Estimates for ideal, clean interfaces

Compound & Functional & Remark & W$_{sep}$ [J m-2] \\
\hline
cubic ScPt$_3$(100) on tetragonal Hf$_3$Ge(100) & ML-predicted r²SCAN+rVV10 & - & 5 \\
hexagonal ZrTe(11$\bar{2}$0) on tetragonal RbAlF$_4$(100) & ML-predicted r²SCAN+rVV10 & this method failed a lab check: work of separation & 0.8 \\
monoclinic TiO(20$\bar{1}$) on cubic Cu(111) & ML-predicted r²SCAN+rVV10 & - & 2.4 \\
tetragonal NbIr(101) on hexagonal CuAlO$_2$(11$\bar{2}$0) & ML-predicted r²SCAN+rVV10 & this method failed a lab check: work of separation & 2.33 \\